Properties predicted by machine learning.

PdBeBC (P-3m1) by ML-r2SCAN -> unscreened plasma frequency ωp from the r²SCAN functional 5.09 eV
Ti4ZnCu (Cmmm) by ML-r2SCAN -> bare plasma frequency ωpl 3.19 eV
AsIr5Al6 (Cmmm) by ML-r2SCAN -> bare plasma frequency ωpl 4.00 eV
Pd4AgTe (C2/c) by ML-r2SCAN -> bare plasma frequency ωpl 3.88 eV
PtAg2Au2 (P-1) by ML-r2SCAN -> bare plasma frequency ωpl 6.06 eV
Au2Ga13 (P2/m) by ML-r²SCAN, from the Fermi surface -> mean plasma frequency 6.13 eV
Al2Sr3Zn2 (Pbcm) by ML-r2SCAN -> bare plasma frequency ωpl 1.95 eV
Rb6S4Sc (P-62m) by ML-r²SCAN+rVV10 -> bare plasma frequency ωpl 0.70 eV
Fe6HfP4 (P-6m2) by ML-r2SCAN -> bare plasma frequency ωpl 1.19 eV
AgAuCuGa (F-43m) by ML-r2SCAN -> bare plasma frequency ωpl 8.67 eV
Al3RhSc4 (P4/mmm) by ML-r2SCAN -> bare plasma frequency ωpl 3.25 eV
Sr3AuAl3Si2 (P-62m) by ML-r2SCAN -> bare plasma frequency ωpl 2.28 eV
ordered Hf0.75Zr0.75Ti0.5TeN (P1) by ML-r²SCAN, from the Fermi surface -> mean plasma frequency 1.99 eV
As5Ga2Os3 (I4/mmm) by ML-r2SCAN -> bare plasma frequency ωpl 2.85 eV
Au6Nb13Ti13 (Pmma) by ML-r2SCAN -> bare plasma frequency ωpl 2.54 eV
Au6HfPd2 (C2/m) by ML-r2SCAN -> bare plasma frequency ωpl 4.45 eV
Cu2IrPtSb2Sc2 (P-4m2) by ML-r2SCAN -> bare plasma frequency ωpl 3.57 eV
CaMn2ZnGe2 (P-3m1) by ML-r2SCAN -> bare plasma frequency ωpl 2.48 eV
BeN2Sn2 (Pm) by ML-r²SCAN+rVV10 -> bare plasma frequency ωpl 4.32 eV
Ru2Zr3 (P4/mmm) by ML-r2SCAN -> bare plasma frequency ωpl 3.71 eV
Li2OSb2Ti2 (I4/mmm) by ML-r2SCAN -> bare plasma frequency ωpl 1.42 eV
In2S8U3 (C2/m) by ML-r2SCAN -> bare plasma frequency ωpl 0.54 eV
Mg2ZrMnInPd2 (Pm-3m) by ML-r2SCAN -> bare plasma frequency ωpl 3.67 eV
FeSiGeP8 (Fmmm) by ML-r2SCAN -> bare plasma frequency ωpl 2.05 eV